Estimates from a network trained on simulations for possibly hypothetical materials (not calculations).

Gd₃FeGaS₇ (P6₃, #173), 300 K by ML-r2SCAN → phonon thermal conductivity of the isotopically pure crystal 0.96 W m-1 K-1
RbKTa₂O₆ (Fm3̄m, #225), 300 K by ML-r2SCAN → phonon thermal conductivity of the isotopically pure crystal 7.9 W m-1 K-1
Ba₂InO₃Br (Cc, #9), 300 K by ML-r2SCAN → phonon thermal conductivity of the isotopically pure crystal 1.28 W m-1 K-1
Zn₂AuSbO₆ (Cc, #9), 300 K by ML-r2SCAN → phonon thermal conductivity of the isotopically pure crystal 6.3 W m-1 K-1
Na2Co5Ag3O10 (P2), at 300 K by ML-r²SCAN+U → phonon thermal conductivity of the isotopically pure crystal 19.6 W m-1 K-1
Ir16Si16S15 (R3), temperature: 300 by ML-r2SCAN → κ_L (avg., isotopically pure, 300 K, r2SCAN-BTE) 15.5 W m-1 K-1
ZnGaAsO₆ (C2/c, #15), 300 K by ML-r²SCAN+U → phonon thermal conductivity of the isotopically pure crystal 6.7 W m-1 K-1
Na₂Ag₃Rh₅Se₁₀ (P1, #1), temperature: 300 by ML-r²SCAN+rVV10 → κ_L (avg., isotopically pure, 300 K, r2SCAN-BTE) 1.16 W m-1 K-1
AsHg₂BS₄ (I4̄2m, #121) by ML-r²SCAN+rVV10 → κ_L (avg., isotopically pure, 300 K, r2SCAN-BTE) 0.63 W m-1 K-1
Ra4TiO6 (R-3c) by ML-r2SCAN → κ_L (avg., isotopically pure, 300 K, r2SCAN-BTE) 1.60 W m-1 K-1
NaLi₁₆AgO₉ (C2/c, #15), 300 K by ML-r2SCAN → phonon thermal conductivity of the isotopically pure crystal 3.02 W m-1 K-1
SrTiSiO₅ (P2₁/c, #14) by ML-r2SCAN → κ_L (avg., isotopically pure, 300 K, r2SCAN-BTE) 4.0 W m-1 K-1
CaSiAsP (R3m, #160), 300 K by ML-r2SCAN → phonon thermal conductivity of the isotopically pure crystal 5.4 W m-1 K-1
Na4Lu3Ge6W3O24 (P42mc), at 300 K by ML-r2SCAN → phonon thermal conductivity of the isotopically pure crystal 3.9 W m-1 K-1
CaMgZnAs₂ (P3m1, #156), 300 K by ML-r²SCAN+rVV10 → phonon thermal conductivity of the isotopically pure crystal 4.6 W m-1 K-1
MgBa₂Se₃ (P3̄m1, #164), 300 K by ML-r²SCAN+rVV10 → phonon thermal conductivity of the isotopically pure crystal 1.48 W m-1 K-1
C12H19N3O2 (P-1), at 300 K by ML-r2SCAN → phonon thermal conductivity of the isotopically pure crystal 1.59 W m-1 K-1
La₇Y₇GePtS₂₂ (P2₁/m, #11), 300 K by ML-r²SCAN+rVV10 → phonon thermal conductivity of the isotopically pure crystal 1.22 W m-1 K-1
PbLaBi₃Si₃O₁₃ (P6₃, #173), temperature: 300 by ML-r2SCAN → κ_L (avg., isotopically pure, 300 K, r2SCAN-BTE) 0.92 W m-1 K-1
BaSrHg2S4 (P2/m), at 300 K by ML-r²SCAN+rVV10 → phonon thermal conductivity of the isotopically pure crystal 1.77 W m-1 K-1
KLa12Sn2MoO24 (R-3), at 300 K by ML-r2SCAN → phonon thermal conductivity of the isotopically pure crystal 3.7 W m-1 K-1
Zn₄CdSe₅ (I4̄, #82), temperature: 300 by ML-r²SCAN+rVV10 → κ_L (avg., isotopically pure, 300 K, r2SCAN-BTE) 8.6 W m-1 K-1
Cs₈Ni₃H₁₂I₂ (Pm3̄m, #221), temperature: 300 by ML-r2SCAN → κ_L (avg., isotopically pure, 300 K, r2SCAN-BTE) 0.70 W m-1 K-1
CdAlAsTe (Pmn2₁, #31), temperature: 300 by ML-r²SCAN+rVV10 → κ_L (avg., isotopically pure, 300 K, r2SCAN-BTE) 6.3 W m-1 K-1
RbCoCl₃ (Pm3̄m, #221), 300 K by ML-r²SCAN+U → phonon thermal conductivity of the isotopically pure crystal 1.63 W m-1 K-1
Fr₂P₃ (Fmmm, #69), 300 K by ML-r²SCAN+rVV10 → phonon thermal conductivity of the isotopically pure crystal 0.71 W m-1 K-1
MgBi₂I₂ (P3̄m1, #164), temperature: 300 by ML-r²SCAN+rVV10 → κ_L (avg., isotopically pure, 300 K, r2SCAN-BTE) 2.03 W m-1 K-1
YNbO₄ (C2/c, #15) by ML-r2SCAN → κ_L (avg., isotopically pure, 300 K, r2SCAN-BTE) 4.9 W m-1 K-1
Y₂Zn₂Se₅ (I4/mmm, #139), 300 K by ML-r2SCAN → phonon thermal conductivity of the isotopically pure crystal 2.57 W m-1 K-1
BaFe₂(PO₄)₂ (C2/m, #12), 300 K by ML-r2SCAN → phonon thermal conductivity of the isotopically pure crystal 3.09 W m-1 K-1
Pb₃Bi₂Te₆ (P3₁12, #151) by ML-r²SCAN+rVV10 → κ_L (avg., isotopically pure, 300 K, r2SCAN-BTE) 0.78 W m-1 K-1
TlSr₂IO₆ (R3, #146), 300 K by ML-r2SCAN → phonon thermal conductivity of the isotopically pure crystal 1.14 W m-1 K-1